At the ML-r2SCAN meta-GGA level, a neutral Mo vacancy in V8MoRu9W (space group Fm-3m) (Mo-rich) shows a formation energy of 1.1 eV.
According to ML-r2SCAN+rVV10 with HSE06 band edges, gold (001) on top of Hf-ended orthorhombic perovskite-type strontium hafnate (010) has an n-type SBH of 3.1 eV.
At the ML-r2SCAN meta-GGA level, melt-quenched amorphous 74La2O3-15Nb2O5-11Y2O3 (mol%) (remark: a learned potential made the glass) shows a dielectric constant κ (static) of 25.
According to ML-r2SCAN+rVV10 with HSE06 band edges, O on As's site in SbAs3Se6 (space group P21/m) (remark: further charges may be stable) has a (0/-1) CTL above the VBM of 0.1 eV.